Surrogate-model predictions

{"compound": "tetragonal SrTiO3", "system": "Al on Sr's site next to Be on Ti's site", "method": "ML-predicted HSE06", "remark": "shallow levels aren't counted", "E_C − ε(+1/-1) [eV]": 2.49}
{"compound": "c-Si", "system": "extra, interstitial chromium atom next to an extra, interstitial nitrogen atom", "method": "estimated HSE06", "remark": "shallow levels aren't counted", "+1/0 thermodynamic level below the CBM [eV]": 0.72}
{"compound": "C", "space_group": "Fd-3m", "system": "Au on the C site paired with a N interstitial", "method": "ML-HSE06", "remark": "shallow levels aren't counted", "transition level below conduction band (+1/0) [eV]": 4.45}
{"compound": "hexagonal GaN", "system": "Li_Ga-V_Ga pair", "method": "estimated HSE06", "remark": "shallow levels aren't counted", "E_C − ε(-3/-4) [eV]": 0.59}
{"compound": "germanium", "system": "Cu on Ge's site next to interstitial N", "method": "ML-HSE06", "remark": "shallow levels aren't counted", "CBM-referenced depth of ε(0/-1) [eV]": 0.34}
{"compound": "Hf0.5Zr0.5O2 in hafnia's polar orthorhombic form, with Hf and Zr in alternate (001) planes", "system": "substitutional Zn on the Hf site as a nearest neighbour of the Hf monovacancy", "method": "ML-HSE06", "remark": "shallow levels aren't counted", "charge transition level (0/-1) below the conduction band minimum [eV]": 4.25}
{"compound": "orthorhombic Si2N2O", "system": "nearest-neighbor pair of interstitial K and Mg at a Si site", "method": "estimated HSE06", "remark": "shallow levels aren't counted", "E_C − ε(0/-1) [eV]": 5.17}
{"compound": "bulk hexagonal BN", "system": "substitutional Zn on the B sublattice paired with Zr at a B site", "method": "ML-predicted HSE06", "remark": "shallow levels aren't counted", "energy of the 0/-1 transition below the conduction band bottom [eV]": 1.05}
{"compound": "θ-Al2O3", "system": "lutetium at an aluminum site paired with an extra, interstitial potassium atom", "method": "ML-predicted HSE06", "remark": "shallow levels aren't counted", "transition level below conduction band (+1/-1) [eV]": 0.4}
{"compound": "α-quartz SiO2", "space_group": "P3221", "system": "Be at a site normally held by Si and one F atom in place of a host O atom on neighbouring sites", "method": "surrogate HSE06", "remark": "shallow levels aren't counted", "depth of the +1/0 level below the CBM [eV]": 7.01}
{"compound": "monoclinic HfO2", "system": "single P atom replacing Hf with a single S atom replacing O as its nearest neighbour", "method": "ML-estimated HSE06", "remark": "shallow levels aren't counted", "transition level below conduction band (+7/+5) [eV]": 5.11}